Estimates, from a fitted model

Columns: ML-estimated formation enthalpy [eV/at.]; ML-estimated volume per atom [Å³]
protactinium(V) fluoride: -3.88 15.37
americium(III) bromide: -2.00 29.6
Er1 Pu3 (P6$_3$/mmc): -0.18 25.6
Cl6 Pa1 Rb1: -2.14 32.2
Sn4 Th3: -0.65 28.5